{"formula": "ML hafnium disulfide in contact with molybdenum (111)", "xc": "ML-r2SCAN+rVV10", "unrelaxed W_sep [J/m²]": 2.15}